Rough figures, taken from calculations and perturbed at random

formula, symmetry, case, method, remark, result
wurtzite GaN, -, 0 state of interstitial Pd, approximate HSE06, -, energy barrier for diffusion (excluding formation) (within the (0 0 1) plane) 0.38 eV
TaC, -, "vacancy-mediated Ni_Ta (V_Ta partner), rock-salt", approximate r2SCAN, -, migration enthalpy (in all three dimensions) 3.74 eV
ZrN, -, "Ga_Zr–V_Zr pair, rock-salt", approximate r2SCAN, "The lowest form has the vacancy as far from the guest as the definition allows, so they may repel, and be kept together only by the definition", migration energy (in all three dimensions) 2.97 eV
MgO, Fm-3m, "Al migration by the vacancy mechanism, rock-salt, on Mg's site, paired with a vacancy of Mg, charge -1", approximate r2SCAN, -, hopping barrier for long-range diffusion (in all three dimensions) 2.68 eV
Al2O3, C2/m, "Si migration by the interstitial mechanism, θ-phase, charge +4", approximate HSE06, "In r2SCAN a form with the displaced host atom further from the guest, or the host further rearranged, lies up to 0.2 eV below the lowest compact form", migration barrier (along [0 1 0]) 0.72 eV
Cu2O, Pn-3m, "migration of interstitial Ti, cuprite, charge +2", approximate r2SCAN, "At the lowest form or the saddle a carrier is only weakly bound, and spreads over much of the supercell; The lowest form's or the saddle's largest moves, in the smaller cell and then in HSE06, add up to over 0.8 Å, so HSE06's value is less sure; At the highest saddle the closed shell isn't the lowest electronic state", diffusion barrier (in all three dimensions) 0.89 eV
BN, F-43m, "Sb_i in the -1 charge state, zinc-blende", approximate r2SCAN, -, migration barrier (in all three dimensions) 5.86 eV
monoclinic HfO2, -, Sn_Hf–V_Hf complex in the -4 charge state, approximate HSE06, -, hopping barrier for long-range diffusion (along [0 0 1]) 2.62 eV
MoS2, P63/mmc, "Ar atom at an interstitial site, q = 0, bulk 2H", approximate HSE06, "r2SCAN's barrier changed by -0.35 eV from the smaller supercell to the larger, so it may not be converged in the cell's size", migration barrier (within the (0 0 1) plane) 1.59 eV
LaAlO3, -, "Au atom at an interstitial site with charge +3, rhombohedral", approximate r2SCAN, -, diffusion barrier (in all three dimensions) 2.89 eV
ZrO2, -, "interstitial Na atom with charge +1, monoclinic", approximate r2SCAN, -, long-range migration barrier (within the (-1 0 2) plane) 2.19 eV
ZnS, F-43m, "interstitially diffusing Al [+3], zinc-blende", approximate r2SCAN, "In r2SCAN a form with the displaced host atom further from the guest, or the host further rearranged, lies up to 0.3 eV below the lowest compact form", long-range migration barrier (in all three dimensions) 1.76 eV